Sb(0001) on Sn-ended Zr2SnC(0001) (211 MAX structure) / ML-r2SCAN+rVV10 (remark: this method failed a lab check) / work of separation: 0.8 J/m2
Re(0001) coating on HfO2(001) (baddeleyite structure) / ML-r2SCAN+rVV10 (remark: this method failed a lab check) / work of separation: 1.8 J/m2
Rh(001) coating on Ta-terminated Ta2N(10−11) (ε-Fe2N structure) / ML-r2SCAN+rVV10 (remark: this method failed a lab check) / work of separation: 5.9 J/m2
Sr(111) coating on Sn-terminated SrSnO3(010) (orthorhombic perovskite structure) / ML-r2SCAN+rVV10 (remark: this method failed a lab check) / work of separation: 3.0 J/m2